# Learned estimates of DFT results for possibly hypothetical materials (not first-principles results)

Calculations on Re migration by the vacancy mechanism in Re4TcC3 (space group Cmcm) (path: the easiest) with ML-r2SCAN on a learned potential's paths yield a migration energy of 3.23 eV. With ML-HSE06 on a learned potential's paths, we obtain for antimony vacancy diffusion in diantimony trisulfide (space group R-3m, no. 166) (ion charge: 3, path: the easiest) a migration energy of 0.76 eV. Calculations on sodium vacancy diffusion in NaCrInSO8 (space group P1, no. 1) (ion charge: 1, path: the easiest) with ML-r2SCAN on a learned potential's paths yield a migration energy of 0.94 eV. Calculations on oxygen vacancy diffusion in VSbO5 (space group Pnnm, no. 58) (ion charge: -2, path: the easiest) with ML-r2SCAN on a learned potential's paths yield a migration energy of 0.90 eV. With ML-r2SCAN on a learned potential's paths, we obtain for Be migration by the vacancy mechanism in FeBe (space group Pnma) (path: the easiest) a migration energy of 0.92 eV. Calculations on La migration by the interstitial mechanism in La2Te2S (space group R-3m) (charge: 3, path: the easiest) with ML-r2SCAN+rVV10 on a learned potential's paths yield a migration energy of 1.41 eV. Calculations on nitrogen vacancy diffusion in Zr3TaAlN2 (space group P-3m1, no. 164) (path: the easiest) with ML-r2SCAN on a learned potential's paths yield a migration energy of 3.05 eV. With ML-HSE06 on a learned potential's paths, we obtain for potassium vacancy diffusion in KHgF3 (space group Pm-3m, no. 221) (ion charge: 1, path: the easiest) a migration energy of 0.59 eV. Calculations on zirconium vacancy diffusion in Zr3Au (space group Pm-3n, no. 223) (path: the easiest) with ML-r2SCAN on a learned potential's paths yield a migration energy of 0.54 eV. With ML-HSE06 on a learned potential's paths, we obtain for Mn migration by the interstitial mechanism in NaLiMnCl4 (space group Imma) (charge: 2, path: the easiest) a migration energy of 0.68 eV. With ML-HSE06 on a learned potential's paths, we obtain for O migration by the vacancy mechanism in BaSr3Hf4O12 (space group I4mm) (charge: -2, path: the easiest) a migration energy of 0.60 eV. Calculations on germanium vacancy diffusion in BaGeP2 (space group I-4, no. 82) (ion charge: 1, path: the easiest) with ML-HSE06 on a learned potential's paths yield a migration energy of 1.08 eV. Calculations on migration of the ruthenium interstitial in TiRu2 (space group P6/mmm, no. 191) (path: the easiest) with ML-r2SCAN on a learned potential's paths yield a migration energy of 0.37 eV. Calculations on selenium vacancy diffusion in indium(II) selenide (space group C2/m, no. 12) (ion charge: -2, path: the easiest) with ML-HSE06 on a learned potential's paths yield a migration energy of 0.89 eV. With ML-HSE06 on a learned potential's paths, we obtain for migration of the indium interstitial in diindium trisulfide (space group Fddd, no. 70) (ion charge: 3, path: the easiest) a migration energy of 1.24 eV. With ML-r2SCAN on a learned potential's paths, we obtain for chlorine vacancy diffusion in manganous chloride (space group P6/mmm, no. 191) (path: the easiest) a migration energy of 0.61 eV. With ML-HSE06 on a learned potential's paths, we obtain for nitrogen vacancy diffusion in C13H12Br2N4OPb (space group P-1, no. 2) (ion charge: -1, path: the easiest) a migration energy of 1.01 eV. Calculations on barium vacancy diffusion in Ba4Mn3O10 (space group Cmce, no. 64) (ion charge: 2, path: the easiest) with ML-HSE06 on a learned potential's paths yield a migration energy of 1.87 eV. With ML-r2SCAN on a learned potential's paths, we obtain for migration of the molybdenum interstitial in Li2Mo3Te4 (space group P-1, no. 2) (path: the easiest) a migration energy of 0.74 eV. Calculations on nickel vacancy diffusion in Ni2Ti6O13 (space group C2/m, no. 12) (ion charge: 2, path: the easiest) with ML-HSE06 on a learned potential's paths yield a migration energy of 1.28 eV. With ML-HSE06 on a learned potential's paths, we obtain for migration of the oxygen interstitial in molybdenum(IV) oxide (space group R3m, no. 160) (path: the easiest) a migration energy of 0.65 eV. Calculations on migration of the silver interstitial in AgCd2AlS4 (space group Pmn2_1, no. 31) (ion charge: 1, path: the easiest) with ML-r2SCAN on a learned potential's paths yield a migration energy of 0.22 eV. With ML-HSE06 on a learned potential's paths, we obtain for migration of the calcium interstitial in CaGe3Se4 (space group R3m, no. 160) (ion charge: 1, path: the easiest) a migration energy of 0.59 eV. Calculations on barium vacancy diffusion in barium bismuth oxyborate (space group C2/m, no. 12) (ion charge: 2, path: the easiest) with ML-HSE06 on a learned potential's paths yield a migration energy of 1.59 eV.